Predictions of a model fitted to DFT for possibly hypothetical materials (not simulated directly).

ML-r²SCAN run on TlI2F7 (P21/c) finished: estimated bandgap = 3.81 eV
ML-r²SCAN run on LaNi2AsN (Cmcm) finished: estimated bandgap = 0.00 eV